Machine-learned estimates follow: all values approximate what the named method would give, and none is a calculation or measurement. Some random noise has been added.

Here the relaxed work of separation for the Ag (111)/TaN-ended Ta2N (11-21) (ε-Fe2N type) junction incorporating B at an areal density of 6.9 nm^-2 (remark: not checked against measurements) is given by ML-r2SCAN as about 2.5 J m-2.
Next is the Ir (001)/TiO2-ended BaTiO3 (001) (cubic perovskite type) junction incorporating O at a dose of 1.4e15 cm^-2 (remark: not checked against measurements), where ML-r2SCAN puts the work of separation at about 0.1 J m-2.
Note that the ML-r2SCAN separation energy per unit area (after relaxation, impurity kept on the side that minimizes the energy) for the Ta (110)/TiO2-ended SrTiO3 (001) (cubic perovskite type) interface after the addition of 5.9e14 C atoms per square centimetre (remark: not checked against measurements) is 2.2 J m-2.
Turning to the Cu (111)/VB (101) (CrB type) interface with 0.50 ML of C (remark: this method has passed no lab check, and failed one on pairs that react), the ML-r²SCAN+rVV10 work of separation (relaxed, with the impurity staying on whichever surface gives the lower energy) amounts to 2.8 J m-2.
For Co (0001) deposited over S at 0.15 monolayer coverage on MgWO4 (010) (wolframite type) (remark: not checked against measurements), ML-r2SCAN gives the work of separation (relaxed separated slabs minus the joined interface, per unit area, with the impurity on its preferred side) as about 0.08 J m-2.
ML-r²SCAN+rVV10 predicts the interfacial work of separation (both surfaces relaxed, impurity retained by the one that binds it more strongly) for the Na (110)-on-TaN (001) (rock salt structure) interface carrying O at a coverage of 1.33 ML (remark: this method has passed no lab check, and failed one on pairs that react) to be 3.2 J m-2.
Within the ML-r2SCAN approximation, the work of separation (relaxed separated slabs minus the joined interface, per unit area, with the impurity on its preferred side) for the CuAu (101)/TiSi (210) (FeB type) interface after the addition of a sheet density of 8.9e14 B atoms per cm² (remark: not checked against measurements) takes the value about 1.8 J m-2.
When Cr (110) on TiSi-ended Ti5Si3 (10-11) (Mn5Si3 type) with 1.3e15 atoms/cm² of Cl between them (remark: this method has passed no lab check, and failed one on pairs that react) is treated with ML-r²SCAN+rVV10, the separation energy per unit area (after relaxation, impurity kept on the side that minimizes the energy) is 1.8 J m-2.
[ML-r²SCAN+rVV10] The relaxed work of adhesion for NiAl (110) bonded to CoSi2 (111) (fluorite type) with H impurities at 5.1e14 cm⁻² in between (remark: this method has passed no lab check, and failed one on pairs that react) is 2.37 J m-2.
ML-r²SCAN+rVV10 relaxed interfacial work of separation for Cr (110) in contact with HfO2 (-111) (baddeleyite structure) across an interface containing 5.7e14 S atoms per square centimetre (remark: this method failed a lab check: a work of adhesion's change between two substrates): 0.65 J m-2.
